Q: What does ML-hybrid DFT (HSE06) give for La on Ba's site in BaCu2GeSe4 (P3121) (remark: further charges may be stable)?
A: The transition level above valence band (+1/0) is 1.6 eV.

Q: What does ML-r²SCAN+rVV10 with HSE06 band edges give for a sulfur vacancy (VS) in Cs2ThBi2S6 (C2/m, #12) (remark: further charges may be stable)?
A: The transition level above valence band (+1/0) is 1.8 eV.

Q: What does ML-hybrid DFT (HSE06) give for an indium-for-cadmium substitution (InCd) in CdGaSbS (R3m, #160) (remark: further charges may be stable)?
A: The transition level above valence band (+1/0) is 0.9 eV.

Task: estimate the ML-r²SCAN with HSE06 band edges result for a calcium self-interstitial (Ca_{i}) in Ca7MgGeC7N14O2 (C2/m, #12) (remark: further charges may be stable).
Answer: transition level above valence band (+1/0) 3.0 eV

Q: What does ML-DD-RSH-CAM give for Te on Al's site in Al4Ge2TeS (I-42d) (remark: further charges may be stable)?
A: The transition level above valence band (+1/0) is 0.5 eV.

Task: estimate the ML-hybrid DFT (HSE06) result for a strontium-for-potassium substitution (SrK) in K2CdNp3O12 (C2/m, #12) (remark: further charges may be stable).
Answer: transition level above valence band (+1/0) 2.1 eV

Q: What does ML-r²SCAN with HSE06 band edges give for a zinc-for-oxygen substitution (ZnO) in orthorhombic perovskite PrInO3 (remark: further charges may be stable; 4f levels left out)?
A: The transition level above valence band (+1/0) is 3.3 eV.

Task: estimate the ML-hybrid DFT (HSE06) result for a vanadium-for-barium substitution in Ba4W3S7 (Fm-3m, #225) (remark: further charges may be stable).
Answer: transition level above valence band (+1/0) 0.5 eV

Task: estimate the ML-r²SCAN with HSE06 band edges result for the hydrogen interstitial (H_{i}) in Ba2Nb2O7 (Cmc2_1, #36) (remark: further charges may be stable).
Answer: transition level above valence band (+1/0) 3.8 eV

Task: estimate the ML-r²SCAN with HSE06 band edges result for a sulfur vacancy (VS) in ordered BiSe1.5S4.5 (P2_1/c, #14) (remark: further charges may be stable).
Answer: transition level above valence band (+1/0) 0.7 eV

Task: estimate the ML-DD-RSH-CAM result for an oxygen vacancy (VO) in La2O3 (P-3m1, #164) (remark: further charges may be stable).
Answer: transition level above valence band (+1/0) 5.1 eV

Task: estimate the ML-hybrid DFT (HSE06) result for a fluorine vacancy (VF) in Ca4Ge2O7F2 (P2_1/c, #14) (remark: further charges may be stable).
Answer: transition level above valence band (+1/0) 4.6 eV